These notes report only estimates from a machine-learned model of what the named methods would give, not calculations or measurements. Some random noise has been added.

With exchange and correlation described by ML-estimated HSE06, the binding energy E<sub>b</sub> for neutral pair from neutral constituents (isolated defects minus complex) for Hf on Ge's site next to Te on Ge's site in diamond-cubic Ge (Fd-3m) is 1.4 eV.
ML-estimated HSE06 | a complex of a substitutional Zr impurity at the Ge site and a substitutional Mn impurity at the Si site (ZrGe–MnSi) in zinc-blende SiGe (compositionally ordered alloy) | E_bind for neutral pair from neutral constituents (energy cost of separating the pair) | 1.6 eV
For a substitutional nickel impurity at the silicon site paired with a substitutional nickel impurity at the silicon site in zinc-blende SiGe (ordered mixed crystal), the ML-estimated HSE06 binding energy for neutral pair from neutral constituents (isolated defects minus complex) is 0.2 eV.
The ML-estimated HSE06 functional places the E_bind (neutral defects, positive means attraction) for the Ni(i)-Br(Si) associate in diamond cubic elemental silicon at 1.5 eV.
The table lists the ML-estimated HSE06 Eb for neutral pair from neutral constituents (isolated defects minus complex) for the gallium–zinc complex (Ga_Si–Zn_i) in zinc-blende SiGe (ordered arrangement of the alloy atoms) as 1.1 eV.
[ML-estimated HSE06] The binding energy for neutral defects (> 0 is attractive) for a Cr$_{\mathrm{Si}}$-Sr$_{\mathrm{Si}}$ pair in zinc-blende Si$_{0.5}$Ge$_{0.5}$ (modeled as an ordered alloy) is 0.89 eV.
Property: interstitial detachment energy (cost of moving the added interstitial far from the cluster, all species neutral); system: the complex formed when the H_i defect joins a cluster of three Si substituted next to a vacancy in diamond-cubic Ge (Fd-3m); ML-estimated HSE06 value: 1.71 eV.
When Se on Si's site next to interstitial Ni in zinc-blende SiGe (F-43m, an ordered alloy) is treated with ML-estimated HSE06, the binding energy for neutral defects (energy released on pairing) is 1.0 eV.
Applied to a complex of an Ag substitutional and a Cu substitutional in α-germanium, ML-estimated HSE06 gives the pairing energy (neutral defects, positive if bound) as 0.70 eV.
The ML-estimated HSE06 E_b for neutral pair from neutral constituents (energy released on pairing) for the platinum-tungsten pair (Pt_{Si}–W_{Ge}) in zinc-blende Si0.5Ge0.5 (an ordered alloy) is 0.76 eV.
Our ML-estimated HSE06 estimate of the interstitial detachment energy (cost of moving the added interstitial far from the cluster, all species neutral) for the vacancy-dopant cluster As2V in diamond cubic silicon after capturing an extra silver atom between lattice sites is about 4.1 eV.
What does ML-estimated HSE06 give for the binding energy E$_b$ for neutral defects (positive means attraction) of Ga replacing Si neighboring Zn at an interstitial site in zinc blende Si$_{0.5}$Ge$_{0.5}$ (alloy with ordered site occupancy)? 1.9 eV.
We consider Br on Si's site next to Y on Ge's site in zinc-blende SiGe (F-43m, an ordered alloy), for which the ML-estimated HSE06 binding energy (positive if they attract) (between neutral defects) is 3.59 eV.
This section concerns a N–Ca defect pair (Nᵢ–Ca_Si) in diamond cubic elemental silicon, whose binding energy (positive if they attract) (between neutral defects) in ML-estimated HSE06 is about 2.10 eV.
For the $\mathrm{B_{Si}}$-$\mathrm{Pt_{Ge}}$ associate in zincblende Si$_{0.5}$Ge$_{0.5}$ (F-43m, long-range-ordered alloy), the pair binding energy (positive if bound) for neutral pair from neutral constituents at the ML-estimated HSE06 level of theory is -0.35 eV.
The ML-estimated HSE06 value of the association energy (neutral pair from neutral constituents, positive if bound) for a complex of Ni in an interstitial position and a W substitutional (Ni_i–W_Si) in diamond cubic Si (Fd-3m) is 2.8 eV.
